Estimated by a model fitted to DFT

Formula, Method, Remark, Work of separation [J/m2]
P4/mbm Nb3Si2(100) on Pnma NiSi(001), ML-estimated r2SCAN+rVV10, -, 3.43
Pm-3m Ti3AlN(100) on Pnma TiB(001), ML-estimated r2SCAN+rVV10, -, 5.62
Pm-3m LaCd(111) grown on R3m MoS2(0001), ML-estimated r2SCAN+rVV10, this method failed a lab check: work of separation, 1.3
Cu(001) on a ZrSi(210) substrate, ML-estimated r2SCAN+rVV10, "this method has passed no lab check, and failed one on pairs that react", 3.04